Predictions of a model fitted to DFT:

Calculations on amorphous Si74Sr26 oxynitride with 25% N with ML-r2SCAN+rVV10 (remark: a learned potential made the glass) yield a Young's modulus of 86 GPa.

With ML-r2SCAN+rVV10 with HSE06 band edges, we obtain for rutile-type SnO$_{2}$ (110) covered by Ga (010) an n-type SBH of -0.4 eV.